ML-r2SCAN+rVV10 gives Ba(110) on La-ended La2SiO5(010) (X1 oxyorthosilicate structure) (remark: this method failed a lab check) a work of separation of 0.89 J m-2.
ML-r2SCAN+rVV10 predicts that Fm-3m VN(100) on Fm-3m RbCl(110) (remark: this method failed a lab check) has a work of separation of 0.39 J m-2.
ML-HSE06 on a learned potential's paths predicts that Te migration by the interstitial mechanism in Cu2SiTe3 in Cc (charge: 2, path: the easiest) has a migration energy barrier of 0.29 eV.
ML-r2SCAN+rVV10 gives the (11-20) face of trigonal CdZnSeS in #156 an ionization energy of 6.06 eV.
ML-DD-RSH-CAM gives an aluminum dopant on a silicon site (AlSi) in moskvinite-(Y) (KNa2YSi6O15) (remark: further charges may be stable) an acceptor ionization energy (0/−) of 3.60 eV.
ML-r2SCAN predicts that V and W on each other's sites in tetragonal W3V in #123 (charge: 0) has a ΔE for site exchange of a nearby atom pair of -0.07 eV.
ML-r2SCAN+rVV10 gives the (02-21) surface of La7RhBr12 in R-3 an electron work function of 3.26 eV.
ML-r2SCAN+rVV10 gives tetragonal Fr2Mn3Se4 in #115 an average electron effective mass of 1.67 mₑ.
ML-r2SCAN predicts that tetragonal PtMg5Au4 in #123 has an ω_p of 7.91 eV.
ML-r2SCAN gives the (001) surface of PbGe3O7 in P21/m (from the bulk band edges) an ionization energy of 6.23 eV.
ML-r2SCANh predicts that orthorhombic Ca7GeN6 in #60 has an estimated band-gap energy of 2.95 eV.
ML-r2SCAN gives triclinic La3(BO3)Te3 in #2 an average electron effective mass of 0.68 mₑ.
ML-r2SCAN gives a dilute Cu solute in body-centered cubic Tc a solution energy relative to the elemental solute of 0.48 eV.
ML-r2SCAN+rVV10 with HSE06 band edges predicts that MoS2 monolayer/ZrSiTe (remark: this method failed a lab check) has an electron injection barrier of 0.81 eV.
ML-PBEsol gives the (131) face of orthorhombic Hf4CN in #65 an electron work function of 3.70 eV.
ML-HSE06 predicts that monoclinic AgAs2PO8 in #12 has an estimated band-gap energy of 3.01 eV.
ML-r2SCAN+rVV10 gives BiOCl monolayer/Cu (100) a rigid work of separation of 0.47 J m-2.
ML-r2SCAN with HSE06's shift predicts that Nb2O5–GeO2 glass (51.5 mol% Nb2O5, 48.5 mol% GeO2) (remark: a learned potential made the glass; this method failed a lab check) has an estimated optical gap E_opt from Tauc extrapolation of 4.39 eV.
ML-r2SCAN+U predicts that orthorhombic Co3V2O8 in #36 has a direction-averaged coefficient of linear thermal expansion (CLTE) at 300 K of 7.8 ppm/K.
ML-r2SCAN predicts that a Cr3Al/amorphous ZrO2 stack (remark: a learned potential made the glass) has an unrelaxed work of adhesion of 2.52 J m-2.
ML-r2SCAN with HSE06's shift gives HfO2–Sc2O3–TiO2 glass (70.8 mol% HfO2, 12.4 mol% Sc2O3, 16.9 mol% TiO2) (remark: a learned potential made the glass; this method failed a lab check) an estimated optical gap E_opt from Tauc extrapolation of 4.39 eV.
ML-r2SCAN gives monoclinic Ta2MoC5 in #12 an E_f of -0.16 eV atom⁻¹.
ML-r2SCAN predicts that monoclinic Li3YZrF10 in #7 has an average electron effective mass of 19.5 mₑ.
ML-r2SCAN+rVV10 with HSE06 band edges gives monoclinic B4C (010) contacted by tetragonal ZrSiS (001) (remark: this method failed a lab check) an electron injection barrier of 2.19 eV.